formula, space group, theory, result
Ta4Cr4Ge2Os2N5, Pmm2, ML-r2SCAN, least unscreened plasma energy over polarisations 0.96 eV
Pt2Mg17, P63/mmc, ML-r2SCAN, rms Fermi velocity 6.44 ×10⁵ m/s